# Values estimated by a neural network for materials that may not exist

[ML-DFT-r2SCAN] CsKTlInO4 [P-1]: static k value = 10.6
[ML-PBEsol+U] tetragonal SrV4O9 (strontium vanadium oxide) [P4/n]: static k value = 7.9
[ML-r2SCAN+U and HSE06] cubic K2MgNiF6 (potassium magnesium nickel fluoride) [Fm-3m]: static k value = 5.96
[ML-r2SCAN+U and HSE06] Ca4Al3CrSiBO14 [P1]: static k value = 9.3
[ML-r2SCAN+U and HSE06] CaNiLuF7 [Cc]: static k value = 7.0
[ML-HSEsol] triclinic V4Ti5GeO18 [P1]: static k value = 27.1
[ML-DFT-r2SCAN] orthorhombic AlNbMoO7 (aluminum niobium molybdenum oxide) [Pnma]: static k value = 12.3
[ML-DFT-r2SCAN] triclinic Be3Cd3As8S16 [P1]: static k value = 11.4
[ML-DFT-r2SCAN] monoclinic SrCa5Pr2Zn2O11 [P2/c]: static k value = 24.5
[ML-r2SCAN and HSE06] orthorhombic Mn7Cr9Ga3Co3S28 [Pmn21]: static k value = 10.5
[ML-r2SCAN and r2SCAN+rVV10] Ba7Er3Al3In2Se19 [Cmc21]: static k value = 12.6
[ML-r2SCAN and HSE06] monoclinic Ga3Rh5O12 (gallium rhodium oxide) [C2/c]: static k value = 10.2
[ML-r2SCAN+U and HSE06] monoclinic CuCdO2 (copper cadmium oxide) [C2/m]: static k value = 10.6
[ML-DFT-r2SCAN] InZr2(AsO4)3 [R3]: static k value = 18.1
[ML-r2SCAN and r2SCAN+rVV10] Ag2ZnSnTe4 [I-4]: static k value = 13.2
[ML-DFT-r2SCAN] trigonal LaScTeO6 [P-31c]: static k value = 15.5